Output of a DFT surrogate for real and hypothetical materials (not calculations):

We ran ML-DFT (r2SCAN) on a neutral fluorine monovacancy in C9H7FO2S (P-1) (at the F-rich extreme) and found that its variation of the total magnetic moment is 1.0 μB.

We ran ML-r²SCAN+rVV10 on C4H8CuS4O8 (C2/c) and found that its Young modulus is 24 GPa.

We ran ML-r²SCAN+rVV10 with HSE06 band edges on a calcium monovacancy in CaZn3Te4 (P-43m) (at the allowed chemical potentials that minimize its formation energy) (remark: further charges may be stable) and found that its energy of formation for net charge +2 with the electron chemical potential at the VBM is 0.8 eV.

We ran ML-r²SCAN + spin-orbit coupling on IrSnF5 (C2/c) and found that its spin-splitting parameter α of the conduction band is 0.000 eV Å.

When Ge2B24C (P-4n2) is calculated with ML-DFT (r2SCAN), the longitudinal sound velocity vL is 10.5 km/s.

When MnPtCu2 (R-3m) is calculated with ML-DFT (r2SCAN), the Js is 0.01 T.

When BaNaZn3NiSn4 (R3m) is calculated with ML-DFT (r2SCAN), the volumetric mass density is 6.2 g/cm³.

We ran ML-r²SCAN shifted to the HSE06 gap + spin-orbit coupling on Cs2Li8U11W2O44 (P-1) and found that its n∞ is 2.0.